ML-r2SCAN predicts that TiMn2GaNi6 (Immm) has an Im ε_inter at ħω = 3 eV of 18.